Estimates, from a fitted model

# ML-estimated shear modulus μ [GPa]; ML-estimated formation enthalpy [eV atom⁻¹]
HfAl₆₆ 32 -0.07
K₅BiP₄O₁₄ 22 -2.41
Dy₀.₉₉Lu₀.₀₁SF 59 -3.26
Zn₃Bi₂ 15 -0.02
ZrWCo 67 -0.21
YV2 22 0.04
Tl0.25CoPt0.75 67 -0.07
Ba0.92Ni4Sb4.9Sn7.1 43 -0.32